{"compound": "tetragonal Fe2PbO4", "space_group": "#91", "method": "ML-r2SCAN", "effective LO phonon energy ħω_LO [meV]": 52.2}
{"compound": "monoclinic Y10Al4Ge11", "space_group": "#12", "method": "ML-r2SCAN", "elastic stiffness C13 [GPa]": 40}
{"compound": "hexagonal NiTa4N3", "space_group": "#194", "method": "ML-r2SCAN", "cohesive energy per atom [eV per atom]": 7.36}
{"compound": "amorphous Co92P8 alloy (at.%)", "method": "ML-r2SCAN", "remark": "a learned potential made the glass", "average coordination number": 12.5}
{"compound": "tetragonal Pd4Pt", "space_group": "#139", "method": "ML-r2SCAN", "elastic stiffness C33 [GPa]": 246}
{"compound": "orthorhombic Y(SH)S", "space_group": "#31", "method": "ML-r2SCAN+rVV10", "cohesive energy per atom [eV per atom]": 4.76}
{"compound": "orthorhombic ZnGa2GeN4", "space_group": "#31", "method": "ML-r2SCAN with spin–orbit coupling", "r2SCAN E_g w/ SOC [eV]": 2.25}
{"compound": "orthorhombic Re2O7", "space_group": "#19", "method": "ML-r2SCAN+rVV10 shifted to the HSE06 gap", "predicted absorption onset relative to the band gap [eV]": 0.080}
{"compound": "orthorhombic Zr2PtSi", "space_group": "#59", "method": "ML-r2SCAN", "DOS at the Fermi level [per eV per atom]": 0.68}
{"compound": "hexagonal Ca5(TlO4)3Br", "space_group": "#176", "method": "ML-r2SCAN", "elastic stiffness C33 [GPa]": 153}
{"compound": "tetragonal La3Cu2AmO8", "space_group": "#99", "method": "ML-r2SCAN", "asymptotic Curie temperature [K]": -160}
{"compound": "trigonal CaLaAg2P2", "space_group": "#164", "method": "ML-r2SCAN", "max. plasma freq. [eV]": 3.23}
{"compound": "orthorhombic ZnFeON", "space_group": "#26", "method": "ML-r2SCAN", "maximum shear piezoelectric coefficient d [pC/N]": 9.7}
{"compound": "Al0.25Ga0.75As/Ge0.875Sn0.125 (substrate: Zn0.4375Cd0.5625S(001))", "method": "ML-HSE06 with spin–orbit coupling", "predicted energy gap of the second layer [eV]": 0.273}
{"compound": "orthorhombic EuBi2S4", "space_group": "#62", "method": "ML-r2SCAN+rVV10 and r2SCAN", "IR intensity of the most intense mode [km/mol]": 934}
{"compound": "orthorhombic Sr2LaN", "space_group": "#38", "method": "ML-r2SCAN", "mean ε2 over 800–2500 nm (interband only, no Drude term)": 17.5}
{"compound": "monoclinic Mg3Ir3Pd2B", "space_group": "#12", "method": "ML-r2SCAN", "ρλ product along the best axis [×10⁻¹⁶ Ω m²]": 11.1}
{"compound": "monoclinic MnCu2Pt8", "space_group": "#12", "method": "ML-r2SCAN", "√⟨v_F²⟩ [×10⁵ m/s]": 2.44}
{"compound": "triclinic BaBrF5", "space_group": "#2", "method": "ML-PBE0, of the electrons alone, at long wavelengths", "optical birefringence": 0.205}
{"compound": "monoclinic Hf6As3PO6", "space_group": "#14", "system": "temperature: 300 K", "method": "ML-r2SCAN", "percent 4-phonon contribution to τ⁻¹ of heat-carrying phonons": 5.05}
{"compound": "MnFe2Co2Ni4Rh3", "space_group": "Amm2", "method": "ML-r2SCAN", "Fermi-level density of states [per eV per atom]": 0.641}
{"compound": "tetragonal Zr4NiSc3", "space_group": "#123", "method": "ML-r2SCAN", "ρλ product along the best axis [×10⁻¹⁶ Ω m²]": 13.0}
{"compound": "orthorhombic Cu2HgSiSe4", "space_group": "#31", "system": "Al_Si, in the growth regime where the defect forms most readily", "method": "ML-r2SCAN with HSE06 band edges", "remark": "further charges may be stable", "formation energy E_f of the defect with charge 0 for a Fermi level at the top of the valence band [eV]": 0.84}
{"compound": "triclinic LaPtPO", "space_group": "#2", "method": "ML-r2SCAN+rVV10", "cohesive energy per atom [eV per atom]": 6.31}